Approximate values from a learned model for materials that may not exist (not calculations).

Within ML-r2SCAN, CuCBr$_4$ (No. 112) is found to have a high-frequency dielectric constant ε$_∞$ (r2SCAN) of 4.15.

GeAsO4 (I-4) was studied in ML-r²SCAN+U, where its average electron effective mass equals 0.98 m₀.

Within ML-r²SCAN+rVV10, a RuSe$_2$ (100)/GeSe (100) stack (remark: this method failed a lab check) is found to have an ideal work of separation of 0.70 J/m².

Within ML-HSE06+SOC, a Zn$_x$Cd$_{1-x}$Se (x = 0.5)/Al$_{0.75}$Ga$_{0.25}$As$_{0.8125}$P$_{0.1875}$ heterostructure on a (001) GaAs substrate (remark: this method failed a lab check) is found to have a ΔE$_v$ (Zn$_{0.5}$Cd$_{0.5}$Se relative to Al$_{0.75}$Ga$_{0.25}$As$_{0.8125}$P$_{0.1875}$) of -0.36 eV.

Y$_8$Te$_4$Se$_3$S (No. 166) was studied in ML-r²SCAN+rVV10, where its E$_f$ equals -1.86 eV atom⁻¹.

Within ML-r²SCAN with HSE06 band edges, a H interstitial defect (H$_{i}$) in thoria (ThO$_2$) (No. 225) (growth conditions giving the lowest defect formation energy) (remark: further charges may be stable) is found to have a defect formation energy at mid-gap of 1.51 eV.

Ni$_2$AgSn (No. 139) was studied in ML-r2SCAN, where its shear modulus μ equals 40.5 GPa.

CsCuSiS3 (C2221) was studied in ML-r2SCAN, where its high-frequency dielectric constant ε$_∞$ (r2SCAN) equals 4.26.

Within ML-r2SCAN, the crystalline AuTiC$_2$–a-ZrO$_2$ interface (remark: a learned potential made the glass; this method failed a lab check) is found to have a gate electrode EWF of 4.21 eV.

Mg$_5$Be$_3$Cd$_2$H$_{20}$ (No. 5) was studied in ML-r²SCAN+rVV10, where its hole eff. mass equals 1.48 m₀.

Within ML-r²SCAN+rVV10 with HSE06 band edges, BeAl$_2$O$_4$ (100)/ZnSiAs$_2$ (100) is found to have a ΔE$_v$ (BeAl$_2$O$_4$ relative to ZnSiAs$_2$) of -2.89 eV.

an IrSi/AlAs (110) stack was studied in ML-r2SCAN, where its interfacial energy γ equals 1.33 J/m².

TaMoRe$_2$ (No. 65) was studied in ML-r2SCAN, where its B$_0$ equals 312 GPa.

LiZnTmSe$_3$ (No. 8) was studied in ML-r²SCAN and r²SCAN+rVV10, where its high-frequency dielectric constant ε$_∞$ equals 5.75.

Cd2Sb3S (P21) was studied in ML-r2SCAN, where its shear modulus μ equals 15.5 GPa.

Within ML-r²SCAN and r²SCAN+rVV10, Ca$_3$Al$_6$Po$_{12}$Ge$_2$Te$_3$ (No. 1) is found to have an ε$_s$ of 14.6.

Within ML-r²SCAN+rVV10, As (01-12)/ML h-BN is found to have a rigid work of separation of 0.29 J/m².

Within ML-r2SCAN, a Ru$_2$P/InGaP$_2$ (001) stack is found to have an interfacial energy γ of 0.67 J/m².

Within ML-HSE06, monoclinic BaNa₂RuF₈ (P2/m, No. 10) is found to have a high-frequency dielectric constant ε$_∞$ of 2.22.

Within ML-r²SCAN+rVV10, a-In$_{24.2}$W$_{9.9}$O$_{65.9}$ (remark: a learned potential made the glass) is found to have an energy of formation of -1.97 eV atom⁻¹.

Within ML-r2SCAN, Fr2ClF7 (C2/c) is found to have an E$_f$ of -1.61 eV atom⁻¹.

an In$_{0.25}$Al$_{0.25}$Ga$_{0.5}$As$_{0.75}$P$_{0.25}$/AlAs$_{1-x}$Sb$_x$ (x = 0.125) heterostructure on a (001) AlP$_{0.6875}$Sb$_{0.3125}$ substrate was studied in ML-HSE06+SOC (remark: this method failed a lab check), where its ΔE$_v$ (In$_{0.25}$Al$_{0.25}$Ga$_{0.5}$As$_{0.75}$P$_{0.25}$ relative to AlAs$_{0.875}$Sb$_{0.125}$) equals 0.11 eV.

Within ML-r²SCAN+rVV10, TaCuMoAuSe$_5$ (No. 8) is found to have a shear modulus μ of 25.4 GPa.

Within ML-HSE06, Ba3Ni2O7 (I4/mmm) is found to have a predicted E$_{gap}$ of 0.00 eV.

In0.625Ga0.375As0.5P0.5/In0.875Ga0.125As on In0.625Al0.375As(001) was studied in ML-HSE06+SOC (remark: this method failed a lab check), where its ΔE$_c$ (In$_{0.875}$Ga$_{0.125}$As relative to In$_{0.625}$Ga$_{0.375}$As$_{0.5}$P$_{0.5}$) equals -0.32 eV.

a SrZrO$_3$/Na$_{0.5}$Ag$_{0.5}$Nb$_{0.25}$Sb$_{0.75}$O$_3$ heterostructure on a (001) GdScO$_3$ substrate was studied in an ML model of a dielectric-dependent hybrid+SOC (remark: this method failed a lab check), where its ΔE$_c$ (Na$_{0.5}$Ag$_{0.5}$Nb$_{0.25}$Sb$_{0.75}$O$_3$ relative to SrZrO$_3$) equals -2.47 eV.

the RbCo$_{16}$Sn$_2$(010) surface (No. 63) was studied in ML-r2SCAN, where its workfunction equals 2.25 eV.

Within ML-r2SCAN, Ca6CeO8 (Fm-3m) is found to have an isotropic average of the lattice thermal conductivity tensor at 300 K without isotopic disorder (phonon Boltzmann equation, r2SCAN meta-GGA) of 5.9 W/(m K).

amorphous Ge15Ga10Ba75 was studied in ML-r²SCAN with HSE06's shift (remark: a learned potential made the glass; this method failed a lab check), where its predicted Tauc gap equals 1.70 eV.

Within ML-r²SCAN+rVV10, the NaGa$_2$RuO$_6$(001) surface (No. 63) is found to have an ionization potential (IP) of 4.46 eV.

Within ML-r²SCAN+rVV10, a-Si$_{27.8}$Mg$_{6.1}$Al$_{1.8}$O$_{64.3}$ (remark: a learned potential made the glass) is found to have a Young's modulus E of 74 GPa.

Within ML-r2SCAN, Ba$_2$Sr$_4$Si$_3$Rh$_9$ (No. 156) is found to have an unscreened plasma frequency of 2.84 eV.